Estimates, from a fitted model

For each compound: ML-estimated thermal conductivity [W/m·K]; ML-estimated energy of formation [eV/atom]; ML-estimated shear modulus [GPa]
CrInSe3: 1.77 -0.68 22.0
lanthanum iridium selenide (LaIrSe₃): 1.68 -1.23 37.4
YSbCo: 2.45 -0.76 52
rubidium zinc hydride (Rb₃ZnH₅): 1.62 -0.30 10.1
MgSnP₀.₉₅As₁.₀₅ (space group I4̄2d, #122): 4.74 -0.40 25.7
Sr₃ZnTeS₆: 0.76 -1.50 23.1
Ca2Ti8Zn3N14: 4.10 -1.37 96
rubidium lutetium tungsten sulfide (RbLuW₂S₈): 1.55 -1.02 10.4
aluminum sulfide (Al₇S₁₀): 4.10 -1.31 53
strontium aluminum manganese oxide (Sr₂Al₀.₄Mn₁.₆O₅): 2.33 -2.74 67
lanthanum niobium iron oxide (LaNb₂FeO₈): 1.89 -2.89 61
ZrP0.02As1.57Se0.39: 4.38 -1.08 63
manganese zinc oxide (Mn₀.₈₆Zn₀.₁₄O): 4.39 -1.98 56
TiBi3: 7.5 -0.20 20.3
NaAlS₂O₆: 2.94 -2.04 31.3
YVPd: 5.5 -0.44 31.1
RbRhI₃Cl: 0.61 -0.89 7.6
lanthanum bismuth cobalt arsenide (La₀.₈₃Bi₀.₁₇Co₁.₉₁As₂): 9.9 -0.71 55
iridium iron germanide (Ir₀.₂₅Fe₀.₇₅Ge): 3.51 -0.18 66
yttrium calcium selenide (YCaSe₃): 1.70 -2.00 23.7
SbNO: 5.9 -0.48 19.0
Cl₅CsPt₂: 1.11 -1.00 6.9
barium cadmium selenide (Ba₀.₈₇Cd₀.₁₃Se): 1.26 -2.12 21.3
Tl₂Zn₂Ge₂S₇: 0.86 -0.64 15.2